Estimates from a network trained on simulations for possibly hypothetical materials:

formula	symmetry	system	method	formation energy [eV]
WS2	Cmc2_1	neutral S-site vacancy, S-rich	ML-r2SCAN	3.12
Sr3BAsN2	P2_12_12_1	neutral N-site vacancy, N-rich	ML-r2SCAN+rVV10	3.84
Li6PbI8	R-3	neutral I-site vacancy, I-rich	ML-r2SCAN+rVV10	3.02
Pr2O2S	P6_3/mmc	neutral O-site vacancy, O-rich	ML-r2SCAN	6.50
Cu5In4O12	C2/m	neutral O-site vacancy, O-rich	ML-r2SCAN	1.48
ScMg4	I4/mmm	neutral Mg-site vacancy, Mg-rich	ML-r2SCAN	0.88
MnFe6Ga6	R-3m	neutral Fe vacancy, Fe-rich	ML-r2SCAN	0.85
Ba3CaIrO6	R-3c	neutral Ca-site vacancy, Ca-rich	ML-r2SCAN	5.58
Ba4GeSe2	I-42d	neutral Ba-site vacancy, Ba-rich	ML-r2SCAN+rVV10	2.42
Ag5Te6	P-3m1	neutral Te vacancy, Te-rich	ML-r2SCAN+rVV10	0.67
Nb3Pt	Pm-3n	neutral Pt vacancy, Pt-rich	ML-r2SCAN	4.72
MgGeO3	P2_1/c	neutral Mg-site vacancy, Mg-rich	ML-r2SCAN	10.03
BaGe2B6	R3m	neutral Ge-site vacancy, Ge-rich	ML-r2SCAN	3.24
Co5Nb3Ni7Si	R3m	neutral Co vacancy, Co-rich	ML-r2SCAN	1.14
melilite-type Ba2CuGe2O7	-	neutral Ge-site vacancy, Ge-rich	ML-r2SCAN	7.52
Fe7Ge	P4/mmm	neutral Fe-site vacancy, Fe-rich	ML-r2SCAN	1.34